Surrogate-model predictions

* monoclinic HfO2, sulfur dopant on an oxygen site adjacent to a sodium dopant on a hafnium site: ML-predicted HSE06 hybrid DFT pairing energy (> 0 is attractive) for Na_Hf^{3-} + S_O^{2+} -> (Na_Hf–S_O)^{1-} 2.66 eV